Approximate values: calculated results with some random noise added.

The value we adopt for the approximate r²SCAN+rVV10 with HSE06 band edges valence band step from CaI$_{2}$ to Bi$_{2}$Se$_{3}$ of a vertical CaI$_{2}$/Bi$_{2}$Se$_{3}$ heterostructure of monolayers (remark: this method failed a lab check: barrier for holes) is about 0.9 eV.
Approximate r²SCAN+rVV10 with HSE06 band edges valence band step from WTeS to WSSe for a vertical WTeS/WSSe heterostructure of monolayers (remark: this method failed a lab check: barrier for holes): about 0.9 eV.
For MoTe2 on BiTeI (remark: unreliable, as it has next to no gap; this method failed a lab check: barrier for holes), the approximate r²SCAN+rVV10 with HSE06 band edges valence band step from MoTe$_{2}$ to BiTeI is -1.1 eV.
Based on approximate r²SCAN+rVV10 with HSE06 band edges, the valence band step from WSeS to Mo$_{0.75}$W$_{0.25}$Se$_{2}$ for a vertical WSeS/Mo$_{x}$W$_{1-x}$Se$_{2}$ (x = 0.75) heterostructure of monolayers (remark: this method failed a lab check: barrier for holes) is estimated at about 0.23 eV.
With the approximate r²SCAN+rVV10 with HSE06 band edges functional, the valence band step from MoSe$_{2}$ to PbFI for a vertical MoSe$_{2}$/PbFI heterostructure of monolayers (remark: this method failed a lab check: barrier for holes) works out to about -1.97 eV.
Going by approximate r²SCAN+rVV10 with HSE06 band edges, the valence band step from PtSeS to WTeSe for PtSeS on WTeSe (remark: this method failed a lab check: barrier for holes) should be 0.9 eV.
The approximate r²SCAN+rVV10 with HSE06 band edges number for the valence band step from WSi$_{2}$N$_{4}$ to Bi$_{2}$Se$_{3}$ of a vertical WSi$_{2}$N$_{4}$/Bi$_{2}$Se$_{3}$ heterostructure of monolayers (remark: this method failed a lab check: barrier for holes) is -0.6 eV.
Checked the approximate r²SCAN+rVV10 with HSE06 band edges valence band step from ZrSe$_{2}$ to HfSeS for a vertical ZrSe$_{2}$/HfSeS heterostructure of monolayers (remark: this method failed a lab check: barrier for holes) and got about -0.72 eV.
The approximate r²SCAN+rVV10 with HSE06 band edges result for the valence band step from ZrNI to BiBrTe of ZrNI on BiBrTe (remark: this method failed a lab check: barrier for holes) is about -0.35 eV.
Checked the approximate r²SCAN+rVV10 with HSE06 band edges valence band step from WSi$_{2}$N$_{4}$ to Mo$_{0.5}$W$_{0.5}$Te$_{2}$ for a vertical WSi$_{2}$N$_{4}$/Mo$_{x}$W$_{1-x}$Te$_{2}$ (x = 0.5) heterostructure of monolayers (remark: this method failed a lab check: barrier for holes) and got about 0.60 eV.
Based on approximate r²SCAN+rVV10 with HSE06 band edges, the valence band step from GaSe to MgPSe$_{3}$ for a vertical GaSe/MgPSe$_{3}$ heterostructure of monolayers (remark: this method failed a lab check: barrier for holes) is estimated at about -0.31 eV.
For the valence band step from WS$_{2}$ to Mo$_{0.5}$W$_{0.5}$Se$_{2}$ of WS2 on Mo0.5W0.5Se2 (remark: this method failed a lab check: barrier for holes), approximate r²SCAN+rVV10 with HSE06 band edges yields about 0.93 eV.
Next is a vertical Sb$_{2}$Te$_{2}$Se/PtS$_{2}$ heterostructure of monolayers (remark: this method failed a lab check: barrier for holes), where approximate r²SCAN+rVV10 with HSE06 band edges puts the valence band step from Sb$_{2}$Te$_{2}$Se to PtS$_{2}$ at about -1.77 eV.
The entry for a vertical MoS$_{2}$/ZrSe$_{2}$ heterostructure of monolayers (remark: this method failed a lab check: barrier for holes) records the approximate r²SCAN+rVV10 with HSE06 band edges valence band step from MoS$_{2}$ to ZrSe$_{2}$ as 0.3 eV.
Question: For a vertical MoSSe/WSi$_{2}$N$_{4}$ heterostructure of monolayers (remark: this method failed a lab check: barrier for holes), what is the valence band step from MoSSe to WSi$_{2}$N$_{4}$ in approximate r²SCAN+rVV10 with HSE06 band edges? Answer: -0.19 eV.
The valence band step from PtSTe to PtTe$_{2}$ for a vertical PtSTe/PtTe$_{2}$ heterostructure of monolayers (remark: this method failed a lab check: barrier for holes), according to approximate r²SCAN+rVV10 with HSE06 band edges, is about 0.4 eV.
